americium ruthenium oxide (AmRuO<sub>3</sub>) (Pnma)
functional: ML-r2SCAN shifted to the HSE06 gap
Δn (long-wavelength limit): 0.249

sodium rubidium fluoride (NaRb<sub>2</sub>F<sub>4</sub>) (I4/mmm)
functional: ML-r2SCAN shifted to the HSE06 gap
Δn (long-wavelength limit): 0.183

NaYO<sub>2</sub> (sodium yttrium oxide) (Pnma)
functional: ML-r2SCAN shifted to the HSE06 gap
Δn (long-wavelength limit): 0.048

Ba<sub>2</sub>SnSe<sub>4</sub>O<sub>12</sub> (P2<sub>1</sub>/c)
functional: ML-r2SCAN shifted to the HSE06 gap
Δn (long-wavelength limit): 0.060